crystal & theory & remark & reversible work per unit area to separate the interface into two free surfaces [J/m²] \\
\hline
CoAl(110) on CoSi(110) (FeSi structure) & ML-r²SCAN+rVV10 & this method failed a lab check & 3.47 \\
titanium carbide (110) with a palladium (111) overlayer & ML-r²SCAN+rVV10 & this method failed a lab check & 4.56 \\
Co(0001) on LaAlO3(11−20) (rhombohedral perovskite structure) & ML-r²SCAN+rVV10 & this method failed a lab check & 1.40 \\
Ta-ended ditantalum boride (001) with a bismuth (0001) overlayer & ML-r²SCAN+rVV10 & this method failed a lab check & 1.95 \\
scandium oxide (110) with an indium (101) overlayer & ML-r²SCAN+rVV10 & this method failed a lab check & 0.71 \\
potassium bromide (001) with a lanthanum (001) overlayer & ML-r²SCAN+rVV10 & this method failed a lab check & 0.39 \\
tellurium dioxide (101) with a sodium (110) overlayer & ML-r²SCAN+rVV10 & this method failed a lab check & 1.52 \\
aluminum phosphate (101̄2) with an antimony (0001) overlayer & ML-r²SCAN+rVV10 & this method failed a lab check & 0.19 \\
WSi-ended pentatungsten trisilicide (110) with a copper (001) overlayer & ML-r²SCAN+rVV10 & this method failed a lab check & 3.89 \\
ruthenium dioxide (100) with a zinc (0001) overlayer & ML-r²SCAN+rVV10 & this method failed a lab check & 1.42 \\
lanthanum aluminate (101̄4) with a tin (100) overlayer & ML-r²SCAN+rVV10 & this method failed a lab check & 0.75 \\
diniobium carbide (0001) with a rhenium (0001) overlayer & ML-r²SCAN+rVV10 & this method failed a lab check & 5.64 \\